Crystal & Method & Remark & Threshold voltage shift ΔVth [V] \\
\hline
(Sr,Ta)Ox-inserted amorphous SiO2/HfO2 (inserted cations: 75% Sr, 25% Ta) & ML-r2SCAN & a learned potential made the glass; this method failed a lab check; the HfO2 is largely crystalline & -0.932 \\